| Compound | Space group | System | Functional | Remark | Result |
|---|---|---|---|---|---|
| monolayer ZrS2 on Zr(0001) | - | - | ML-r²SCAN+rVV10 with HSE06 band edges | this method failed a lab check | electron barrier 0.56 eV |
| Hf2NbSn | Cmcm | Nb and Hf on each other's sites, charge: 0 | ML-r2SCAN meta-GGA | - | energy to exchange two nearby atoms 0.50 eV |